Machine-learning estimates for real and hypothetical materials (not calculations)

ML-DFT-r2SCAN run on CeLaAg₂O₂S₂ in P4mm, No. 99 finished: ΔHf = -2.21 eV atom⁻¹
ML-r2SCAN+U run on HfTi2O6 in C2/m finished: ΔHf = -3.49 eV atom⁻¹
ML-DFT-r2SCAN run on LaPdScSe3 in Cm finished: ΔHf = -1.73 eV atom⁻¹
ML-DFT-r2SCAN run on Ba₂Y(CO₃)₃F in P2₁/m, No. 11 finished: ΔHf = -2.64 eV atom⁻¹